According to ML-r2SCAN+rVV10, amorphous Si80Y20 oxynitride with 35% N (remark: a learned potential made the glass) has a Young's modulus of 122 GPa.

At the ML-r2SCAN+U level, the (010) surface of NaTbF4 (Cmcm) (remark: 4f levels left out) shows an ionization potential of 8.37 eV.

At the ML-r2SCAN level, CuSe₂ (No. 69) shows a shear modulus of 22.9 GPa.

At the ML-r2SCAN level, Ca₃Au₂Ga₄ (No. 12) shows a bulk modulus of 60 GPa.